ML-r2SCAN+rVV10 with HSE06 band edges predicts that the GaN (11$\bar{2}$0)/Ag (111) interface has an electron injection barrier of 1.28 eV.

ML-r2SCAN+rVV10 with HSE06 band edges gives the Al$_2$SiO$_5$ (101)/Ni (111) interface an electron injection barrier of 2.99 eV.

ML-r2SCAN+rVV10 with HSE06 band edges predicts that the HfSiO$_4$ (101)/V (110) interface has an electron injection barrier of 2.61 eV.

ML-r2SCAN+rVV10 with HSE06 band edges predicts that the BaO-terminated BaZrO$_3$ (001)/Nb (110) interface has an electron injection barrier of 0.55 eV.

ML-r2SCAN+rVV10 with HSE06 band edges predicts that the Ta$_2$O$_5$ (100)/Mo (110) interface has an electron injection barrier of 1.03 eV.

ML-r2SCAN+rVV10 with HSE06 band edges predicts that Ir(001) on BaO-ended BaSnO3(001) (cubic perovskite structure) has an electron injection barrier of -0.04 eV.

ML-r2SCAN+rVV10 with HSE06 band edges gives the YF$_3$ (001)/K (110) interface an electron injection barrier of 2.32 eV.

ML-r2SCAN+rVV10 with HSE06 band edges gives the LiNbO$_3$ (11$\bar{2}$0)/Au (111) interface an electron injection barrier of 1.26 eV.

ML-r2SCAN+rVV10 with HSE06 band edges predicts that the Sc$_2$O$_3$ (110)/Ir (001) interface has an electron injection barrier of 2.71 eV.

ML-r2SCAN+rVV10 with HSE06 band edges gives the BeAl$_2$O$_4$ (100)/Mg (0001) interface an electron injection barrier of 3.92 eV.

ML-r2SCAN+rVV10 with HSE06 band edges predicts that Ru(0001) on LaAlO3(10−14) (rhombohedral perovskite structure) has an electron injection barrier of 1.75 eV.

ML-r2SCAN+rVV10 with HSE06 band edges gives the ZrO2-terminated BaZrO$_3$ (001)/Ga (010) interface an electron injection barrier of 1.49 eV.